Compound & Space group & System & Functional & Remark & Result \\
\hline
SrZnSb$_{2}$ & No. 139 & (001)-oriented surface & ML-PBEsol & - & specific surface energy 0.67 J/m² \\
Ba$_{2}$In$_{2}$Ge$_{3}$ & No. 12 & - & ML-r2SCAN & - & estimated E$_{g}$ 0.00 eV \\
Cs$_{4}$VSe$_{4}$ & No. 218 & - & ML-HSE06 & - & ε$_{∞}$ 3.71 \\
Mg$_{4}$Sc$_{15}$Ga$_{5}$Bi$_{10}$Ir$_{2}$ & No. 71 & (001)-oriented surface & an ML model of the study of adsorption in HSE06 (starting from r2SCAN's structures) & - & ΔE_H* (HSE06) -0.35 eV \\
La2BaCu & P21/m & - & ML-r2SCAN & - & incompressibility 19.9 GPa \\
Ba2Au4BiSb3 & P-4m2 & - & ML-r2SCAN+rVV10 & - & intraband plasma frequency 3.73 eV \\
amorphous (Al$_{2}$O$_{3}$)$_{0.408}$(TiO$_{2}$)$_{0.239}$(HfO$_{2}$)$_{0.225}$(TeO$_{2}$)$_{0.127}$ & - & - & ML-r2SCAN+rVV10 & a learned potential made the glass & per-atom formation energy -3.15 eV per atom \\
amorphous SiO$_{2}$–HfO$_{2}$ dielectric stack incorporating a layer of Rb–Ce–O with cation fractions of 75% Rb and 25% Ce & - & - & ML-r2SCAN & a learned potential made the glass; this method failed a lab check; the HfO2 is largely crystalline & gate threshold voltage shift -1.559 V \\
Fr2 I6 Th1 & Fm$\bar{3}$m, No. 225 & - & ML-r2SCAN+rVV10 & - & formation energy -1.63 eV per atom \\
HfMnCuAl & No. 119 & - & ML-r2SCAN & - & estimated E$_{g}$ 0.00 eV \\
NbVPTe$_{6}$ & No. 2 & - & ML-r2SCAN+rVV10 & - & estimated E$_{g}$ 0.00 eV \\
K8CaPr3 & P3121 & (01-12) surface & ML-r2SCAN & - & work function Φ 2.34 eV \\
Ta$_{2}$TiAl$_{5}$CuIr$_{9}$ & No. 174 & - & ML-r2SCAN & - & intraband plasma frequency 3.40 eV \\
Rb$_{2}$LaYS$_{4}$ & No. 10 & Rb-on-La antisite defect (Rb$_\text{La}$) & ML-HSE06 & further charges may be stable & (1+/0) CTL above the VBM 0.48 eV \\
amorphous Si$_{0.71}$Sr$_{0.25}$La$_{0.04}$O$_{1.554}$N$_{0.117}$ & - & - & ML-r2SCAN & a learned potential made the glass & ΔE$_{form}$ -2.91 eV per atom \\
HfVO$_{4}$F & No. 85 & - & ML-r2SCAN+rVV10 & - & electron band mass 2.25 m₀ \\
SrHfO$_{3}$/CaSnO$_{3}$ interface, (001) orientation, at the in-plane lattice constant of SrTiO$_{3}$ & - & - & an ML model of a dielectric-dependent hybrid + SOC & this method failed a lab check & CBO (CaSnO$_{3}$ − SrHfO$_{3}$) -1.62 eV \\
OsAl$_{2}$(001) (I4/mmm)/CaH$_{2}$(100) (Pnma) interface & - & - & ML-r2SCAN+rVV10 with HSE06 band edges & - & VBO (OsAl$_{2}$ − CaH$_{2}$) 2.19 eV \\
TiS$_{3}$ monolayer on a HfSiS electrode & - & - & ML-r2SCAN+rVV10 & - & unrelaxed work of separation W$_{sep}$ 0.33 J/m² \\
SrZrN$_{3}$ & No. 12 & (100)-oriented surface & ML-r2SCAN & - & VBM depth below vacuum 2.79 eV \\
Pt$_{3}$W on a-SiO$_{2}$ & - & - & ML-r2SCAN & a learned potential made the glass; this method failed a lab check & Φ$_{m}$,eff 4.86 eV \\
Li$_{4}$Ru$_{9}$O$_{16}$ & No. 8 & - & ML-r2SCAN & - & estimated E$_{g}$ 0.00 eV \\
Au(111) (Fm$\bar{3}$m) on top of CuGaSe$_{2}$(110) (I$\bar{4}$2d) & - & - & ML-r2SCAN+rVV10 & this method failed a lab check & work per unit area to separate the interface into two free surfaces 0.97 J/m² \\
BaMnPd6 & Fm-3m & - & ML-PBEsol & - & estimated E$_{g}$ 0.00 eV \\
Cu$_{2}$Al$_{2}$Se$_{3}$S & No. 5 & - & ML-HSE06 & - & estimated E$_{g}$ 2.46 eV \\
Tc$_{3}$Zr on a-Al$_{2}$O$_{3}$ & - & - & ML-r2SCAN & a learned potential made the glass; this method failed a lab check & Φ$_{m}$,eff 3.96 eV \\
Cu$_{3}$TaS$_{4}$(110) (P$\bar{4}$3m)/Cu$_{2}$ZnSnS$_{4}$(100) (I$\bar{4}$) interface & - & - & ML-r2SCAN+rVV10 with HSE06 band edges & - & VBO (Cu$_{3}$TaS$_{4}$ − Cu$_{2}$ZnSnS$_{4}$) 0.02 eV \\
Ag2MnGeTe2S2 & Fmm2 & - & ML-r2SCAN & - & electron band mass 0.260 m₀ \\
AlInN$_{2}$(100) (Pmc2$_{1}$) [wurtzite (11-20)]/ZrGeTe$_{4}$(010) (Cmc2$_{1}$) interface & - & - & ML-r2SCAN+rVV10 with HSE06 band edges & - & VBO (AlInN$_{2}$ − ZrGeTe$_{4}$) -1.27 eV \\
Ba6Sr6Al6GaN15 & C2/c & (001) surface & ML-r2SCAN & - & VBM depth below vacuum 1.90 eV \\
HgMgOS & R3m & - & ML-GW (G0W0 from HSE06) & - & estimated E$_{g}$ 1.93 eV \\
cupric ferrite & No. 227 & (100)-oriented surface & ML-r2SCAN & - & work function Φ 5.39 eV \\